Estimates only: a machine-learned model predicted what each named method would give, and no value below is a calculation or measurement. Some random noise has been added.

Using ML-predicted HSE06, we find that the pair binding strength (energy by which the neutral pair lies below its separate neutral constituents) for the Cr_i defect as a nearest neighbour of the Hf_i defect in Ge is 1.9 eV.
Here the neutral binding energy (referenced to the two isolated neutral defects, positive if pairing is favoured) for the nearest-neighbour configuration of the Ga monovacancy and Ge on the In sublattice in InGaZnO4 is given by ML-predicted HSE06 as 2.8 eV.
Result for a single S interstitial and an extra vanadium atom between lattice sites side by side in SiGe, ML-predicted HSE06 level, complex binding energy (sum of the two neutral formation energies minus that of the neutral pair): 0.80 eV.
Entry for the Pd interstitial as a nearest neighbour of an extra Na atom between lattice sites in tetragonal SrTiO3 (remark: all defects neutral): ML-predicted HSE06 defect-pair binding energy = 1.2 eV.
Here the pair binding strength (energy by which the neutral pair lies below its separate neutral constituents) for the first-neighbour pair formed by W occupying one Ge site and the Ni_i defect in SiGe, ordered as zinc blende (the real alloy is random) is given by ML-predicted HSE06 as 2.7 eV.
The interstitial binding energy (relative to the existing neutral cluster and a distant neutral interstitial, positive if bound) obtained with ML-predicted HSE06 for an extra O atom between lattice sites attached to the Be3V complex in Si is about 2.59 eV.
